Calculated results with some random noise added

## monoclinic Ga2O3, Al_Ga-Be_Ga complex
approximate HSE06 results
transition level above valence band (0/-1): 0.8 eV

## monoclinic HfO2, Nb_Hf-Sr_Hf pair
approximate HSE06 results
remark: the host may rearrange around Nb_Hf–Sr_Hf(+2); a lower state of Nb_Hf–Sr_Hf(+2) may be missing; the host may rearrange around Nb_Hf–Sr_Hf(+1)
thermodynamic charge transition level (+2/+1) from the valence band: -0.03 eV

## c-Si, Pt-on-Si substitution adjacent to an extra O atom between lattice sites
approximate HSE06 results
thermodynamic 0/-1 level above the valence band: 1.12 eV

## HfZrO4 (Pc), interstitial hydrogen beside fluorine replacing an oxygen atom, an ordered alloy
approximate HSE06 results
0/-2 thermodynamic level (from VBM): 5.04 eV

## InGaZnO4 (P2/m), complex of a Mg_Zn substitution and N on the O site, an ordered alloy
approximate HSE06 results
remark: Mg_Zn–N_O(+5) has rearranged away from the named sites; Mg_Zn–N_O(+5) may not be converged; Mg_Zn–N_O(+4) has rearranged away from the named sites; Mg_Zn–N_O(+4) may not be converged
transition level above valence band (+5/+4): 0.92 eV

## wurtzite GaN, Mn on Ga's site
approximate HSE06 results
energy of the +2/+1 transition above the valence band top: 0.39 eV

## 4H-SiC, substitutional Mg on the Si sublattice paired with N in place of one C atom
approximate HSE06 results
transition level for +1/0 relative to the VBM: 0.05 eV

## low quartz (SiO2), F on O's site next to P on Si's site
approximate HSE06 results
E(0/-2) − E_VBM: 7.38 eV